Within ML-r2SCAN+rVV10 with HSE06 band edges, the interface between Cr (110) and ZnO (101̄0) is found to have an electron barrier of -0.25 eV. the interface between Ir (001) and 4H-type SiC (101̄0) was studied in ML-r2SCAN+rVV10 with HSE06 band edges, where its electron barrier equals 1.91 eV.